Q: What does ML-HSE06+SOC give for the interface of In0.125Al0.6875Ga0.1875P with InxAl1−xP (x = 0.875), pseudomorphic on InP(001) (remark: this method failed a lab check)?
A: The conduction-band offset (second layer minus the first layer) is 0.1 eV.

Q: What does ML-HSE06+SOC give for the interface of In0.125Al0.0625Ga0.8125As with In0.3125Ga0.6875As0.6875P0.3125, pseudomorphic on GaAs(110) (remark: this method failed a lab check)?
A: The conduction-band offset (second layer minus the first layer) is 0.0 eV.

Q: What does ML-HSE06+SOC give for AlAs0.375P0.625/In0.4375Al0.1875Ga0.375As on GaAs0.125P0.875(001) (remark: this method failed a lab check)?
A: The conduction-band offset (second layer minus the first layer) is 0.1 eV.

Task: estimate the ML-HSE06+SOC result for the interface of AlP with Al0.1875Ga0.8125P0.875Sb0.125, pseudomorphic on AlP(001) (remark: this method failed a lab check).
Answer: conduction-band offset (second layer minus the first layer) 0.4 eV

Task: estimate the ML-HSE06+SOC result for the interface of Al0.5625Ga0.4375As0.3125Sb0.6875 with InSb, pseudomorphic on InAs(001) (remark: this method failed a lab check).
Answer: conduction-band offset (second layer minus the first layer) -0.4 eV

Q: What does ML-HSE06+SOC give for the interface of Si1−xGex (x = 0.40625) with In0.0625Al0.75Ga0.1875As, pseudomorphic on InP(001) (remark: this method failed a lab check)?
A: The conduction-band offset (second layer minus the first layer) is 0.6 eV.

Q: What does ML-HSE06+SOC give for In0.4375Ga0.5625As/Al0.9375Ga0.0625As on GaAs(001) (remark: this method failed a lab check)?
A: The conduction-band offset (second layer minus the first layer) is 0.5 eV.

Task: estimate the ML-HSE06+SOC result for the interface of Zn0.6875Mg0.3125S0.125Te0.875 with InxAl1−xSb (x = 0.1875), pseudomorphic on Al0.3125Ga0.6875Sb(001) (remark: this method failed a lab check).
Answer: conduction-band offset (second layer minus the first layer) 0.1 eV

Task: estimate the ML-HSE06+SOC result for the interface of GaSb with CdSe, pseudomorphic on In0.25Al0.75Sb(001) (remark: this method failed a lab check).
Answer: conduction-band offset (second layer minus the first layer) -0.5 eV

Task: estimate the ML-HSE06+SOC result for the interface of InAs with In0.625Al0.375P0.6875Sb0.3125, pseudomorphic on InAs(001) (remark: this method failed a lab check).
Answer: conduction-band offset (second layer minus the first layer) 0.9 eV

Task: estimate the ML-HSE06+SOC result for the interface of InP with Hg0.5Zn0.25Cd0.25S0.1875Se0.8125, pseudomorphic on GaAs(110) (remark: this method failed a lab check).
Answer: conduction-band offset (second layer minus the first layer) -0.8 eV

Q: What does ML-HSE06+SOC give for ZnS0.125Se0.875/Al0.125Ga0.875As0.625Sb0.375 on GaAs(001) (remark: this method failed a lab check)?
A: The conduction-band offset (second layer minus the first layer) is 0.1 eV.

Task: estimate the ML-HSE06+SOC result for the interface of In0.1875Al0.8125As0.8125Sb0.1875 with InxAl1−xAs (x = 0.1875), pseudomorphic on InP(001) (remark: this method failed a lab check).
Answer: conduction-band offset (second layer minus the first layer) -0.1 eV

Task: estimate the ML-HSE06+SOC result for In0.125Ga0.875As0.4375P0.5625/Al0.5625Ga0.4375As on GaAs(110) (remark: this method failed a lab check).
Answer: conduction-band offset (second layer minus the first layer) 0.2 eV

Q: What does ML-HSE06+SOC give for the interface of Si1−xGex (x = 0.65625) with Ge1−xSnx (x = 0.03125), pseudomorphic on Ge(001) (remark: this method failed a lab check)?
A: The conduction-band offset (second layer minus the first layer) is 0.2 eV.

Task: estimate the ML-HSE06+SOC result for the interface of InxAl1−xAs (x = 0.6875) with GaAs1−xSbx (x = 0.75), pseudomorphic on InP(001) (remark: this method failed a lab check).
Answer: conduction-band offset (second layer minus the first layer) 0.4 eV

Task: estimate the ML-HSE06+SOC result for the interface of InxGa1−xAs (x = 0.3125) with GaAs1−xSbx (x = 0.4375), pseudomorphic on InP(110) (remark: this method failed a lab check).
Answer: conduction-band offset (second layer minus the first layer) 0.4 eV

Q: What does ML-HSE06+SOC give for In0.375Ga0.625As0.3125P0.6875/Si0.03125Ge0.96875 on GaAs(001) (remark: this method failed a lab check)?
A: The conduction-band offset (second layer minus the first layer) is -0.1 eV.

Q: What does ML-HSE06+SOC give for the interface of In0.0625Ga0.9375As0.1875P0.8125 with In0.125Al0.625Ga0.25As, pseudomorphic on AlAs0.5P0.5(001) (remark: this method failed a lab check)?
A: The conduction-band offset (second layer minus the first layer) is -0.1 eV.

Task: estimate the ML-HSE06+SOC result for the interface of InxGa1−xAs (x = 0.375) with In0.4375Al0.375Ga0.1875As, pseudomorphic on InP(001) (remark: this method failed a lab check).
Answer: conduction-band offset (second layer minus the first layer) 0.4 eV

Task: estimate the ML-HSE06+SOC result for GaSb/In0.5625Al0.4375As on InP(001) (remark: this method failed a lab check).
Answer: conduction-band offset (second layer minus the first layer) -0.5 eV

Task: estimate the ML-HSE06+SOC result for In0.9375Al0.0625As0.875Sb0.125/In0.1875Al0.8125As on In0.25Al0.75Sb(001) (remark: this method failed a lab check).
Answer: conduction-band offset (second layer minus the first layer) 0.8 eV

Task: estimate the ML-HSE06+SOC result for the interface of AlAs1−xSbx (x = 0.5) with AlAs, pseudomorphic on InP(001) (remark: this method failed a lab check).
Answer: conduction-band offset (second layer minus the first layer) -0.3 eV

Task: estimate the ML-HSE06+SOC result for the interface of CdxMg1−xS (x = 0.0625) with InxGa1−xP (x = 0.25), pseudomorphic on GaAs(001) (remark: this method failed a lab check).
Answer: conduction-band offset (second layer minus the first layer) -0.2 eV

Q: What does ML-HSE06+SOC give for the interface of AlxGa1−xN (x = 0.25) with Al0.3125Ga0.6875As0.75P0.25, pseudomorphic on In0.5Al0.25Ga0.25As0.3125P0.6875(001) (remark: this method failed a lab check)?
A: The conduction-band offset (second layer minus the first layer) is 0.0 eV.

Q: What does ML-HSE06+SOC give for In0.5625Ga0.4375As/In0.3125Al0.4375Ga0.25As on GaAs(110) (remark: this method failed a lab check)?
A: The conduction-band offset (second layer minus the first layer) is 0.5 eV.

Q: What does ML-HSE06+SOC give for In0.125Al0.875As/In0.5625Al0.4375As0.625P0.375 on InP(001) (remark: this method failed a lab check)?
A: The conduction-band offset (second layer minus the first layer) is -0.1 eV.

Q: What does ML-HSE06+SOC give for the interface of Si1−xGex (x = 0.1875) with Si, pseudomorphic on Ge(001) (remark: this method failed a lab check)?
A: The conduction-band offset (second layer minus the first layer) is -0.1 eV.

Q: What does ML-HSE06+SOC give for GaAs0.875Sb0.125/GaAs0.75P0.25 on InAs(110) (remark: this method failed a lab check)?
A: The conduction-band offset (second layer minus the first layer) is 0.1 eV.

Q: What does ML-HSE06+SOC give for the interface of Hg0.25Mg0.75S0.375Se0.3125Te0.3125 with InAs, pseudomorphic on GaSb(110) (remark: this method failed a lab check)?
A: The conduction-band offset (second layer minus the first layer) is -0.7 eV.

Task: estimate the ML-HSE06+SOC result for the interface of InxAl1−xAs (x = 0.4375) with InP, pseudomorphic on In0.6875Al0.3125As(001) (remark: this method failed a lab check).
Answer: conduction-band offset (second layer minus the first layer) -0.3 eV

Q: What does ML-HSE06+SOC give for Al0.8125Ga0.1875As/In0.875Ga0.125As0.5P0.5 on GaAs(001) (remark: this method failed a lab check)?
A: The conduction-band offset (second layer minus the first layer) is -0.6 eV.